Within ML-r2SCAN on a learned potential's paths, silicon vacancy (V_Si) diffusion in monoclinic Ti4GeSi3 (P21/m) (path: the easiest) is found to have a migration energy barrier of 0.90 eV. Titanium vacancy (V_Ti) diffusion in monoclinic Ti2Fe3Sb2 (Cc) (ion charge: 2, path: the easiest) was studied in ML-HSE06 on a learned potential's paths, where its migration energy barrier equals 1.77 eV. Within ML-HSE06 on a learned potential's paths, interstitial germanium (Ge_i) diffusion in tetragonal Mg2GeS4 (I-4) (ion charge: 1, path: the easiest) is found to have a migration energy barrier of 0.84 eV. Within ML-HSE06 on a learned potential's paths, lead vacancy (V_Pb) diffusion in orthorhombic Pb(PF6)F (Imma) (ion charge: 2, path: the easiest) is found to have a migration energy barrier of 1.76 eV. Strontium vacancy (V_Sr) diffusion in trigonal Sr5Ta4O15 (P-3c1) (ion charge: 2, path: the easiest) was studied in ML-r2SCAN on a learned potential's paths, where its migration energy barrier equals 0.69 eV. Magnesium vacancy (V_Mg) diffusion in cubic MgCr2S4 (Fd-3m) (ion charge: 2, path: the easiest) was studied in ML-r2SCAN+rVV10 on a learned potential's paths, where its migration energy barrier equals 0.77 eV. Within ML-HSE06 on a learned potential's paths, interstitial zinc (Zn_i) diffusion in orthorhombic LaZn3As3 (Pnma) (ion charge: 2, path: the easiest) is found to have a migration energy barrier of 0.58 eV. O migration by the vacancy mechanism in Ba6As2O (P21/c) (path: the easiest) was studied in ML-r2SCAN on a learned potential's paths, where its migration energy barrier equals 2.00 eV.